Estimated by a model fitted to DFT

ZrO2 in P42/nmc, 0 state of the He interstitial, tetragonal
functional: estimated r2SCAN
activation energy for migration: 1.06 eV

anatase TiO2, Sc_i [+3]
functional: ML-HSE06
migration enthalpy: 1.19 eV

CaF2, Sn on Ca moving with a neighbouring V_Ca carrying total charge 0, fluorite-type
functional: ML-predicted HSE06
hopping barrier for long-range diffusion: 2.45 eV

TiN in Fm-3m, vacancy-mediated Ga diffusion, rock-salt, on N's site, paired with a vacancy of N
functional: ML-estimated r2SCAN
energy barrier for diffusion (excluding formation): 3.57 eV

Al2O3 in R-3c, diffusing C interstitials in charge state +2, corundum
functional: surrogate HSE06
kinetic barrier to long-range diffusion: 2.94 eV

LiTaO3, +1 state of the Au interstitial, rhombohedral
functional: surrogate HSE06
migration barrier: 1.33 eV

TiC in Fm-3m, Bi on Ti moving with a neighbouring V_Ti, rock-salt
functional: ML-estimated r2SCAN
kinetic barrier to long-range diffusion: 5.41 eV

Ge, Ru_Ge with a neighbouring V_Ge, q = 0, diamond-cubic
functional: ML-estimated HSE06
migration barrier: 1.56 eV